Every entry in this file is a machine-learned estimate of what the listed functional would return, not a calculated or measured result. Some random noise has been added.

The value we adopt for the ML-predicted HSE06 binding energy (neutral pair relative to its separate neutral parts, positive if bound) of Ba on the Ge sublattice as a nearest neighbour of the vanadium interstitial in Ge is 2.4 eV.
We report the ML-predicted r2SCAN interfacial segregation energy for the Cr/Si(001) interface with substitutional In on the Si site (remark: an idealized interface) as -1.2 eV.
ML-predicted r2SCAN predicts the work of separation for an overlayer of Ru(0001) on spinel-type MgGa2O4(001) with H at a dose of 4.3e14 cm^-2 at the buried interface (remark: not checked against measurements) to be about 0.39 J/m².
The ML-predicted r2SCAN data give the interfacial work of separation (both surfaces relaxed, impurity retained by the one that binds it more strongly) for the W(110)/polar orthorhombic hafnia-type HfO2(210) junction incorporating Cr at 1/3 monolayer coverage (remark: not checked against measurements) as 1.8 J/m2.
We consider the TiAl/SiGe(110) heterointerface hosting S on the Si sublattice (remark: an idealized interface), for which the ML-predicted r2SCAN minimum segregation energy (interface minus semiconductor interior, at the most favourable site) is -2.4 eV.
When the complex formed when Al at an interstitial site joins a complex of one vacancy and one N on adjoining lattice sites in silicon is treated with ML-predicted HSE06, the trapping energy (energy released when the neutral cluster binds one more neutral interstitial) is 5.33 eV.
Within the ML-predicted r2SCAN approximation, the relaxed work of separation for the Ru(0001)/Pd-ended PdCoO2(0001) (delafossite structure) boundary decorated with 4.2 F atoms per square nanometre (remark: not checked against measurements) takes the value 2.7 J/m².
Question: For TiAl(101) bonded to baddeleyite-type HfO2(-111) with 10.7 atoms of H per square nanometre in between (remark: this method failed a lab check: a work of adhesion's change between two substrates), what is the relaxed work of adhesion in ML-predicted r2SCAN+rVV10? Answer: 0.75 J/m².
Applied to Bi on the Si sublattice at the Fe3Si/Si(111) interface (remark: an idealized interface), ML-predicted r2SCAN gives the energy of segregation (dopant at the optimal interface site minus dopant in the semiconductor) as -0.73 eV.
ML-predicted HSE06 | substitutional P on the Ge site adjacent to the Pd interstitial in SiGe (F-43m) | pair binding strength (energy by which the neutral pair lies below its separate neutral constituents) | 0.6 eV
For interstitial Sc paired with the Mn-on-Ga substitution at nearest-neighbour distance in GaSb, ML-predicted HSE06 gives the complex binding energy (sum of the two neutral formation energies minus that of the neutral pair) as about 1.48 eV.
For a complex of a single Te atom replacing O and a single F atom replacing O at nearest-neighbour separation in Al2O3 (C2/m), the pair binding strength (energy by which the neutral pair lies below its separate neutral constituents) at the ML-predicted HSE06 level of theory is -0.4 eV.
The segregation energy (final minus initial energy as the dopant leaves the semiconductor interior for the best interface site) for an interface between Y and Si(110) containing Ge at a site normally held by Si (remark: an idealized interface), according to ML-predicted r2SCAN, is -0.2 eV.
[ML-predicted r2SCAN] The segregation energy (minimum dopant energy over interface sites minus its energy within the semiconductor) for Ni at an interstitial site at the interface of Er5Si3 on SiGe(001) (remark: an idealized interface) is about -2.5 eV.
